Formula  Theory  Remark  Work of separation (WoS) [J m⁻²]
Ir(111) on IrO2(100) (rutile structure)  ML-r2SCAN+rVV10  this method failed a lab check  2.80
Pt(111) on Ta-ended TaN(10−12) (tungsten carbide structure)  ML-r2SCAN+rVV10  this method failed a lab check  5.33
Ru(0001) on OsO2(110) (rutile structure)  ML-r2SCAN+rVV10  this method failed a lab check  2.76
Cu(111) on KBr(110) (rock salt structure)  ML-r2SCAN+rVV10  this method failed a lab check  0.47
Cu (001) in contact with TiN (110)  ML-r2SCAN+rVV10  this method failed a lab check  2.79
CuZn (110) in contact with BeO (11−20)  ML-r2SCAN+rVV10  this method failed a lab check  0.50
Rh (111) in contact with Li-ended LiAlO2 (101)  ML-r2SCAN+rVV10  this method failed a lab check  0.85
Bi(0001) on Al-ended LiAlO2(101) (γ-LiAlO2 structure)  ML-r2SCAN+rVV10  this method failed a lab check  0.38
Pt (001) in contact with Si-ended W5Si3 (110)  ML-r2SCAN+rVV10  this method failed a lab check  4.58
Na (110) in contact with NbN (110)  ML-r2SCAN+rVV10  this method failed a lab check  1.47
La (111) in contact with YF3 (111)  ML-r2SCAN+rVV10  this method failed a lab check  0.97
Au(111) on B-ended HfB2(0001) (aluminium diboride structure)  ML-r2SCAN+rVV10  this method failed a lab check  2.84